Estimated by a model fitted to DFT

{"compound": "film of Pd (001) on C (001) (diamond type)", "method": "ML-r2SCAN+rVV10", "remark": "this method failed its lab check", "interfacial work of separation [J m-2]": 3.33}
{"compound": "FeCo (110) on top of CsPbF₃ (100)", "method": "ML-r2SCAN+rVV10", "remark": "this method failed a lab check: work of separation", "interfacial work of separation [J m-2]": 0.86}
{"compound": "Y₃Ge₅ (001) on top of BaWO₄ (001)", "method": "ML-r2SCAN+rVV10", "remark": "this method failed a lab check: work of separation", "interfacial work of separation [J m-2]": 0.74}
{"compound": "P63/mmc Ru(10-11) on Fm-3m BaF2(111)", "method": "ML-r2SCAN+rVV10", "remark": "this method failed a lab check: work of separation", "interfacial work of separation [J m-2]": 0.75}
{"compound": "film of TiAl (101) on orthorhombic perovskite-structured CaTiO₃ (001)", "method": "ML-r2SCAN+rVV10", "remark": "this method failed a lab check: a work of adhesion's change between two substrates", "interfacial work of separation [J m-2]": 1.87}
{"compound": "rock-salt NbN (100) on top of IrAs₃ (100)", "method": "ML-r2SCAN+rVV10", "remark": "this method failed a lab check: work of separation", "interfacial work of separation [J m-2]": 1.4}
{"compound": "Cmcm TiSi2(010) on I41/amd Sn(110)", "method": "ML-r2SCAN+rVV10", "interfacial work of separation [J m-2]": 1.98}
{"compound": "AlInAs₂ (100) [zincblende (110)] on top of Li₃NbO₄ (110)", "method": "ML-r2SCAN+rVV10", "interfacial work of separation [J m-2]": 0.86}
{"compound": "YZn (111) on top of PtIn₂ (111)", "method": "ML-r2SCAN+rVV10", "interfacial work of separation [J m-2]": 2.3}
{"compound": "YCu₅ (101̄0) on top of MgPdF₆ (0001)", "method": "ML-r2SCAN+rVV10", "remark": "this method failed a lab check: work of separation", "interfacial work of separation [J m-2]": 6.95}
{"compound": "YSi (010) on top of Au (110)", "method": "ML-r2SCAN+rVV10", "interfacial work of separation [J m-2]": 3.16}
{"compound": "hexagonal Co (101̄0) on top of trigonal SiO₂ (011̄1)", "method": "ML-r2SCAN+rVV10", "remark": "this method failed a lab check: work of separation", "interfacial work of separation [J m-2]": 1.75}
{"compound": "TiAl₃ (001) on top of Nb₃Au (100)", "method": "ML-r2SCAN+rVV10", "interfacial work of separation [J m-2]": 4.17}
{"compound": "PrHg (100) on top of TaB₂ (101̄1)", "method": "ML-r2SCAN+rVV10", "interfacial work of separation [J m-2]": 2.69}
{"compound": "Bi₄Se₃ (0001) on top of NbAu₂ (101̄1)", "method": "ML-r2SCAN+rVV10", "interfacial work of separation [J m-2]": 1.21}
{"compound": "InAs (110) on top of Sb₂Te₃ (0001)", "method": "ML-r2SCAN+rVV10", "interfacial work of separation [J m-2]": 0.23}
{"compound": "Ni(111) on TiSi-ended Ti5Si3(0001) (Mn5Si3 structure)", "method": "ML-r2SCAN+rVV10", "remark": "this method has passed no lab check, and failed one on pairs that react", "interfacial work of separation [J m-2]": 4.3}
{"compound": "CaMg₂N₂ (0001) on top of MgGeAs₂ (001)", "method": "ML-r2SCAN+rVV10", "interfacial work of separation [J m-2]": 0.92}
{"compound": "ThIr₅ (112̄1) on top of ZnTiO₃ (0001)", "method": "ML-r2SCAN+rVV10", "remark": "this method failed a lab check: work of separation", "interfacial work of separation [J m-2]": 2.2}
{"compound": "NbP (001) on top of SrMg₂Bi₂ (101̄1)", "method": "ML-r2SCAN+rVV10", "remark": "this method failed a lab check: work of separation", "interfacial work of separation [J m-2]": 1.86}
{"compound": "ThOS (001) on top of Cu₂ZnSnS₄ (001)", "method": "ML-r2SCAN+rVV10", "interfacial work of separation [J m-2]": 0.83}
{"compound": "I4/mcm Fe2B(001) on P-6m2 MoP(10-10)", "method": "ML-r2SCAN+rVV10", "interfacial work of separation [J m-2]": 4.82}
{"compound": "Zn (0001) on top of ThIr₅ (0001)", "method": "ML-r2SCAN+rVV10", "interfacial work of separation [J m-2]": 3.87}
{"compound": "Hf (101̄1) on top of Si (110)", "method": "ML-r2SCAN+rVV10", "remark": "this method failed a lab check: work of separation", "interfacial work of separation [J m-2]": 3.73}
{"compound": "Bi₂Ru₂O₇ (110) on top of Mo₃Te₄ (011̄2)", "method": "ML-r2SCAN+rVV10", "interfacial work of separation [J m-2]": 0.93}
{"compound": "ZrB₂ (112̄0) on top of TiN (100)", "method": "ML-r2SCAN+rVV10", "interfacial work of separation [J m-2]": 2.52}
{"compound": "Pd (111) on top of K₂SnCl₆ (100)", "method": "ML-r2SCAN+rVV10", "remark": "this method failed a lab check: work of separation", "interfacial work of separation [J m-2]": 0.4}
{"compound": "Ni₃B (010) on top of Fe₂B (101)", "method": "ML-r2SCAN+rVV10", "interfacial work of separation [J m-2]": 4.68}
{"compound": "Co₂MnSn (111) on top of ScTe (101̄3)", "method": "ML-r2SCAN+rVV10", "interfacial work of separation [J m-2]": 2.99}
{"compound": "InVO₄ (010) on top of AgInS₂ (101)", "method": "ML-r2SCAN+rVV10", "interfacial work of separation [J m-2]": 0.67}
{"compound": "LaZn₅ (0001) on top of TiW (111) [bcc (111)]", "method": "ML-r2SCAN+rVV10", "interfacial work of separation [J m-2]": 3.49}
{"compound": "film of Na (110) on ruthenium diboride-structured OsB₂ (210)", "method": "ML-r2SCAN+rVV10", "remark": "this method has passed no lab check, and failed one on pairs that react", "interfacial work of separation [J m-2]": 1.77}